ML-HSE06 with spin–orbit coupling predicts that the Ga0.75In0.25As/Al0.75In0.25As heterojunction, coherently strained to (001)-oriented Al0.9375Ga0.0625As (remark: this method failed a lab check) has an electron barrier from the first layer into the second of 0.46 eV. ML-HSE06 with spin–orbit coupling gives the Ga0.125In0.875As/GaSb0.875As0.125 heterojunction, coherently strained to (110)-oriented GaSb (remark: this method failed a lab check) a hole barrier from the first layer into the second of -0.53 eV.